Estimated by a model fitted to DFT

We ran ML-predicted HSE06 on Ge in interstitial configuration in charge state +2 in TiO2 (anatase) and found that its diffusion barrier is 1.12 eV. We ran surrogate r2SCAN on diffusing Mn interstitials, q = +2 in GaP in F-43m (zinc-blende) and found that its diffusion barrier is 0.83 eV. When Mo interstitial, q = +4 in tetragonal ZrO2 is calculated with surrogate HSE06, the hopping barrier for long-range diffusion is 2.43 eV. We ran ML-estimated r2SCAN on vacancy-mediated H diffusion in SiC in F-43m (3C, on Si's site, paired with a vacancy of Si, charge +1) and found that its migration energy is 3.92 eV. When the +5 state of interstitial Ta atoms in θ-Al2O3 is calculated with ML-predicted r2SCAN, the migration energy is 2.37 eV. We ran ML-r2SCAN on the Zr_Ga–V_Ga complex [-2] in GaN (wurtzite) and found that its energy barrier for diffusion (excluding formation) is 2.34 eV. We ran estimated r2SCAN on interstitial Ti in the +3 charge state in HfO2 (monoclinic) and found that its diffusion barrier is 2.64 eV. When diffusing Ar interstitials, q = 0 in wurtzite AlN is calculated with ML-r2SCAN, the migration barrier is 0.99 eV. When Pt migration by the interstitial mechanism in ZnSe in F-43m (zinc-blende, charge 0) is calculated with ML-estimated HSE06, the kinetic barrier to long-range diffusion is 0.69 eV. When C interstitial in charge state -2 in Cu2O (cuprite) is calculated with estimated HSE06, the migration barrier is 1.41 eV. We ran ML-predicted r2SCAN on vacancy-mediated Ni_Ga (V_Ga partner) carrying total charge -2 in β-Ga2O3 and found that its migration barrier is 2.31 eV. When interstitially diffusing Zn, q = +2 in Si3N4 (β-phase) is calculated with ML-estimated HSE06, the long-range migration barrier is 0.05 eV. When interstitial F atoms [+1] in bulk 2H-WSe2 is calculated with surrogate HSE06, the migration barrier is 1.71 eV. We ran surrogate r2SCAN on the +1 state of Cl atom at an interstitial site in bixbyite Y2O3 and found that its migration barrier is 1.58 eV. When migration of interstitial calcium in Sc2O3 in Ia-3 (bixbyite, charge +2) is calculated with estimated r2SCAN, the migration barrier is 1.83 eV. When vacancy-mediated Cr_C (V_C partner) in TiC (rock-salt) is calculated with ML-r2SCAN, the migration barrier is 4.59 eV. We ran estimated r2SCAN on Si on interstitial sites in the +4 charge state in LiTaO3 in R3c (rhombohedral) and found that its migration barrier is 2.48 eV. We ran estimated DFT-r2SCAN on interstitial vanadium diffusion in ordered crystalline InGaZnO4 (net charge +5) and found that its migration barrier is 1.57 eV. When Nb_B bound to a nearest-neighbour B vacancy [0] in BAs in F-43m (zinc-blende) is calculated with ML-predicted r2SCAN, the migration barrier is 3.93 eV. We ran ML-estimated r2SCAN on C_O with a neighbouring V_O, q = +2 in La2O3 (hexagonal) and found that its kinetic barrier to long-range diffusion is 1.04 eV. We ran ML-predicted r2SCAN on the Co interstitial carrying total charge +3 in ZnTe (zinc-blende) and found that its activation energy for migration is 0.76 eV. When interstitial hafnium diffusion in Ge in Fd-3m (diamond-cubic, charge +1) is calculated with surrogate r2SCAN, the hopping barrier for long-range diffusion is 1.77 eV. We ran ML-estimated r2SCAN on the O_Ta-V_Ta pair in rock-salt TaC and found that its hopping barrier for long-range diffusion is 5.26 eV. We ran surrogate r2SCAN on Sb(i) in charge state +5 in YF3 (orthorhombic) and found that its rate-limiting migration barrier is 2.51 eV. We ran ML-estimated r2SCAN on Fe atom at an interstitial site [+3] in litharge-type SnO and found that its migration energy is 0.73 eV. We ran ML-r2SCAN on mobile interstitial Ta carrying total charge +1 in zinc-blende AlAs and found that its migration barrier is 1.74 eV. When interstitially diffusing Sn with charge -1 in Si in Fd-3m (diamond-cubic) is calculated with ML-estimated HSE06, the energy barrier for diffusion (excluding formation) is 0.86 eV. When W atom at an interstitial site carrying total charge 0 in ZnS in F-43m (zinc-blende) is calculated with surrogate HSE06, the migration enthalpy is 1.22 eV. We ran estimated r2SCAN on the Mo_N–V_N complex in TaN in P-6m2 (WC-type) and found that its hopping barrier for long-range diffusion is 4.84 eV. When interstitially diffusing Ar with charge 0 in HfSiO4 in I41/amd (zircon-type) is calculated with ML-predicted r2SCAN, the kinetic barrier to long-range diffusion is 0.15 eV. When the Zr interstitial, q = +4 in CdTe (zinc-blende) is calculated with ML-estimated r2SCAN, the activation energy for migration is 1.52 eV. We ran estimated r2SCAN on substitutional Hf on the Ca sublattice diffusing with a Ca vacancy [-2] in fluorite CaF2 and found that its rate-limiting migration barrier is 2.52 eV.